{"formula": "monoclinic YIr2O7", "sg": "#12", "xc": "ML-r2SCAN+rVV10", "cohesive energy [eV/atom]": 5.49}
{"formula": "monoclinic CsAgIn2S4", "sg": "#15", "xc": "ML-r2SCAN", "cohesive energy [eV/atom]": 3.38}
{"formula": "ZrSn2O6", "sg": "Pnnm", "xc": "ML-r2SCAN", "cohesive energy [eV/atom]": 5.72}
{"formula": "monoclinic KGeSbS3", "sg": "#11", "xc": "ML-r2SCAN+rVV10", "cohesive energy [eV/atom]": 3.48}
{"formula": "trigonal TiV3S4", "sg": "#164", "xc": "ML-r2SCAN", "cohesive energy [eV/atom]": 5.10}
{"formula": "monoclinic K2Ta4TiMnSe18S4", "sg": "#9", "xc": "ML-r2SCAN", "cohesive energy [eV/atom]": 4.13}
{"formula": "hexagonal Y2HfSnN2", "sg": "#194", "xc": "ML-r2SCAN", "cohesive energy [eV/atom]": 6.06}
{"formula": "triclinic PtGe13Si17Sb", "sg": "#1", "xc": "ML-r2SCAN", "cohesive energy [eV/atom]": 4.20}
{"formula": "monoclinic ZnSn2Se3", "sg": "#11", "xc": "ML-r2SCAN+rVV10", "cohesive energy [eV/atom]": 3.27}
{"formula": "tetragonal Ba3OsCa7", "sg": "#136", "xc": "ML-r2SCAN", "cohesive energy [eV/atom]": 2.58}
{"formula": "orthorhombic O3Sn7", "sg": "#65", "xc": "ML-r2SCAN", "cohesive energy [eV/atom]": 3.82}
{"formula": "Ba3Hf4Zn6Ag3Au4", "sg": "R32", "xc": "ML-r2SCAN", "cohesive energy [eV/atom]": 3.46}